These calculated values have been blurred a little, so none is exact

compound	symmetry	system	theory	ε(-1/-2) − Ev [eV]
alpha-Al2O3	R-3c	vacancy of Al next to a vacancy of O	approximate DFT-HSE06	5.14